compound	space group	theory	remark	highest optical phonon frequency at Γ [cm^-1]
BaCaCdSbP	P-1	ML-r²SCAN+rVV10	without LO-TO splitting	296
Ba3UZr2O9	P-3m1	ML-r²SCAN+U	without LO-TO splitting	754
MgZnIn4S8	R-3m	ML-r²SCAN+rVV10	without LO-TO splitting	370
PbMg2O4	Pbam	ML-DFT-r2SCAN	without LO-TO splitting	616
NdPS4	I41/acd	ML-DFT-r2SCAN	without LO-TO splitting	598
Sr6YSc(AlO3)6	R-3	ML-r²SCAN+U	without LO-TO splitting	923
BaLi2S2	P-3m1	ML-DFT-r2SCAN	without LO-TO splitting	358
HgGaSbTe	P222_1	ML-r²SCAN+rVV10	without LO-TO splitting	214
V2NiSn2O9	C2/c	ML-r²SCAN+U	without LO-TO splitting	805
Ba3Al2N4	C2/c	ML-DFT-r2SCAN	without LO-TO splitting	690
SbAmO4	C2/c	ML-DFT-r2SCAN	without LO-TO splitting	692
Ca3Ga2As2S2	R-3m	ML-DFT-r2SCAN	without LO-TO splitting	308
AuGaZrO4	P31m	ML-r²SCANh	without LO-TO splitting	743
La4Ga2Cu3Rh3	R-3m	ML-DFT-r2SCAN	without LO-TO splitting	206
MnAs2O4	C2	ML-r²SCAN+U	without LO-TO splitting	814
barium cadmium tantalate	P-3m1	ML-DFT-r2SCAN	without LO-TO splitting	839
ordered In0.25Ga0.75N	Cmc2_1	ML-r²SCANh	without LO-TO splitting	695
TiCrAg2P4N16	P-1	ML-r²SCAN+U	without LO-TO splitting	1485
Cr2ZrS4	C2/m	ML-DFT-r2SCAN	without LO-TO splitting	352
Cs2LiFeF6	R-3m	ML-r²SCAN+U	without LO-TO splitting	540
Cs2AgVS4	Fddd	ML-DFT-r2SCAN	without LO-TO splitting	470
MnTaO4	P-1	ML-DFT-r2SCAN	without LO-TO splitting	835
AsSeBr	R3m	ML-HSE06+D3	without LO-TO splitting	276
SrZnNiO3	P6_3	ML-r²SCAN+U	without LO-TO splitting	675
Am3Hf2ZrN6	I-4	ML-DFT-r2SCAN	without LO-TO splitting	648
La2Al2MoP2O14	Pna2_1	ML-DFT-r2SCAN	without LO-TO splitting	1136
tin(IV) sulfate	C2/c	ML-r²SCAN+rVV10	without LO-TO splitting	1358
La6U2CdMo3O25	I41/amd	ML-DFT-r2SCAN	without LO-TO splitting	916
CsKPb2As2	P3m1	ML-r²SCAN+rVV10	without LO-TO splitting	187
Zn14SnSe16	Cm	ML-r²SCAN+rVV10	without LO-TO splitting	244
Zn2SiS4	C2	ML-r²SCAN+rVV10	without LO-TO splitting	543
Ca3BiP	Pnma	ML-r²SCAN+rVV10	without LO-TO splitting	327